Estimated by a model fitted to DFT

Formula & Symmetry & System & Functional & Remark & Result \\
\hline
bixbyite In2O3 & Ia-3 & Ni on In's site next to interstitial O & ML-estimated HSE06 & shallow levels aren't counted & ε(+2/+1) referenced to the valence band edge 0.25 eV \\
4H-SiC & - & F occupying one C site with a single F atom replacing C as its nearest neighbour & ML-HSE06 & shallow levels aren't counted & transition level above valence band (0/-1) 3.11 eV \\
silicon & - & interstitial Li next to an extra, interstitial Mn atom & estimated HSE06 & shallow levels aren't counted & thermodynamic +2/+1 level above the valence band 0.62 eV \\
polar orthorhombic HfO2 & - & nearest-neighbor pair of a Si atom occupying a Hf site and Lu substituting for Hf & ML-estimated HSE06 & shallow levels aren't counted & transition level above valence band (-1/-2) 5.19 eV \\